Estimates, from a fitted model

# ML-estimated Debye characteristic temperature [K]; ML-estimated highest zone-center phonon frequency [cm⁻¹]; ML-estimated melting temperature [K]; ML-estimated bulk modulus B [GPa]
Nb0.52Mo0.48B2, 800 836 2807 280
Ti5As4O20, 480 997 1234 70
Ge2LuOs3, 280 294 2121 220
Fe1.01Rh0.99, 350 209 1797 200
V0.2Ta0.8, 250 231 2594 180
Co2Ga2Nd, 310 267 1417 90
YNi2Ge, 320 250 1526 120
LaFePO0.95F0.05, 360 512 1822 100